Surrogate-model predictions

4H-SiC, S_C-Mn_i pair by estimated HSE06 => binding energy associated with S_C(+1) + Mn_i(0) → S_C–Mn_i(+1) 0.87 eV
monoclinic HfO2 in P21/c, one C atom in place of a host Hf atom and the Be interstitial on neighbouring sites by ML-predicted HSE06 => pair binding energy at total charge +3 1.13 eV
α-quartz SiO2, substitutional Be on the Si site in the first coordination shell of a single Hf atom replacing Si by estimated HSE06 (remark: shallow levels aren't counted) => transition level below conduction band (0/-1) 5.11 eV
monoclinic ZrO2 in P21/c, complex of a Ca atom occupying a Zr site and a W_Zr substitution by ML-HSE06 (remark: shallow levels aren't counted) => depth of the -2/-3 level below the CBM 0.02 eV
alpha-Al2O3 in R-3c, silicon at an oxygen site beside a Se_O substitution by ML-HSE06 (remark: shallow levels aren't counted) => thermodynamic +6/+4 level above the valence band 1.49 eV
c-Si, Sn on Si's site next to Y on Si's site by ML-HSE06 => binding energy with pair and constituents neutral 0.19 eV